# Properties predicted by machine learning for known or invented materials

compound & symmetry & method & plasma frequency [eV] \\
\hline
GaSi$_2$SrZn & Cmce, no. 64 & ML-DFT (r2SCAN) & 4.67 \\
Ag$_7$AuCu$_8$Pd$_2$ & I4/mmm, no. 139 & ML-DFT (r2SCAN) & 6.88 \\
Ba4Re2Zn & I4/mmm & ML-DFT (r2SCAN) & 2.37 \\
Ge$_4$La$_2$Pd$_3$Ru & P$\bar{4}$m2, no. 115 & ML-DFT (r2SCAN) & 3.68 \\
CrCoP2 & Pmc21 & ML-DFT (r2SCAN) & 2.09 \\
Mn3IrCu8Te2 & R-3m & ML-DFT (r2SCAN) & 2.89 \\
Al$_{12}$Br$_4$Ca$_3$Ge$_8$Mn$_9$ & Cmme, no. 67 & ML-DFT (r2SCAN) & 1.67 \\
Cu$_{13}$La$_3$Pd$_5$Zn$_{12}$ & C2/m, no. 12 & ML-DFT (r2SCAN) & 3.93 \\